Surrogate-model predictions

crystal & method & remark & work of separation [J/m²] \\
\hline
SrTl(100) on top of Co2Al9(001) & ML-r2SCAN+rVV10 & - & 1.87 \\
tetragonal GeO2(100) on top of Nd2O3(01-11) & ML-r2SCAN+rVV10 & - & 1.5 \\
Ti5Si3(10-11) on top of Ba2Bi2O5(10-1) & ML-r2SCAN+rVV10 & this method failed a lab check: work of separation & 2.07 \\
LiPd(10-10) on top of PtCoO2(0001) & ML-r2SCAN+rVV10 & - & 4.48 \\
Fd-3m ZrMo2(111) on Cmcm SrSn(001) & ML-r2SCAN+rVV10 & - & 2.34 \\
TaP(001) on top of SiGe(110) & ML-r2SCAN+rVV10 & this method failed a lab check: work of separation & 4.19 \\
P6/mmm AlB2(10-11) on I4mm Pb2ZrTiO6(100) [perovskite (110)] & ML-r2SCAN+rVV10 & this method failed a lab check: work of separation & 1.79 \\
Fm-3m K2SnCl6(110) on P42/mnm Bi2MgO6(110) & ML-r2SCAN+rVV10 & - & 0.4 \\
Ti3InN(111) on top of orthorhombic BiVO4(001) & ML-r2SCAN+rVV10 & this method failed a lab check: work of separation & 2.99 \\
TiAl(101) on top of K2PdCl4(001) & ML-r2SCAN+rVV10 & this method failed a lab check: work of separation & 1.66 \\
ZrTe(11-20) on top of Rh(100) & ML-r2SCAN+rVV10 & - & 3.46 \\
TmAu(110) on top of HfB2(10-11) & ML-r2SCAN+rVV10 & - & 2.83 \\